Approximate values from a learned model for known or invented materials (not calculations).

When Co–Nb–Hf amorphous alloy (76 at.% Co, 13 at.% Nb and 11 at.% Hf) is calculated with ML-DFT (r2SCAN) (remark: a learned potential made the glass), the volumetric mass density is 9.93 g/cm^3.
When rhombohedral Pr₂NiCoO₆ in R3̄ is calculated with ML-r2SCAN+U, the mh* is 0.67 m_0.
When monoclinic La₂Sc₅Fe₂C₅ in C2/m is calculated with ML-DFT (r2SCAN), the resistivity ρ at 300 K is 100 μΩ·cm.
When orthorhombic PbPd₂TiO₅ (110) in P222₁ (from the bulk band edges) is calculated with ML-hybrid DFT (HSE06), the IP is 5.38 eV.
When Ra migration by the vacancy mechanism in BaRa3Hf2Ti2O12 in Fm-3m (charge: 2, path: the easiest) is calculated with ML-r2SCAN on a learned potential's paths, the activation barrier for hopping is 4.67 eV.
When tetragonal CoCu₄Si₆Sn₆Ir in I4̄m2 is calculated with ML-DFT (PBEsol), the resistivity ρ at 300 K is 28.6 μΩ·cm.
When tetragonal Y₂Zr₅SiC₄ (001) in I4/mmm is calculated with ML-r2SCAN+rVV10, the surface energy per unit area is 1.34 J m-2.
When Re (0001)/KMgF₃ (110) (cubic perovskite structure) is calculated with ML-r2SCAN+rVV10 with HSE06 band edges, the Schottky barrier Φn is 3.45 eV.
When cubic LuNi (100) in Fm3̄m is calculated with an ML model of the study of adsorption in HSE06+D4 (starting from r2SCAN's structures), the N adsorption energy (HSE06+D4) is -1.84 eV.
We ran ML-r2SCAN+rVV10 on amorphous hafnium titanium lanthanum oxide (Ti/(Hf+Ti+La) = 0.14, La/(Hf+Ti+La) = 0.14) (remark: a learned potential made the glass) and found that its energy of formation from the elements is -3.71 eV per atom.
When orthorhombic Ba₂InAsS₅ (100) in Cmc2₁ is calculated with ML-r2SCAN+rVV10, the surface energy per unit area is 0.68 J m-2.
When Zr(0001) on NaF(001) (rock salt structure) is calculated with ML-r2SCAN+rVV10 with HSE06 band edges, the Schottky barrier Φn is 2.12 eV.
We ran ML-r2SCAN+rVV10 on Ca2BiScO6 in P21/c and found that its isotopically pure average lattice thermal conductivity at room temperature (r2SCAN, BTE) is 4.5 W/(m·K).
We ran ML-DFT (r2SCAN) on monoclinic Mg₃Pt₇ (100) in C2/m and found that its surface energy per unit area is 1.77 J m-2.
We ran ML-DFT (r2SCAN) on trigonal La₂EuO₃ (0001) in P3̄m1 and found that its surface energy per unit area is 1.03 J m-2.
When monolayer WSi2N4 on Td-MoTe2 is calculated with ML-r2SCAN+rVV10, the rigid work of separation is 0.27 J m-2.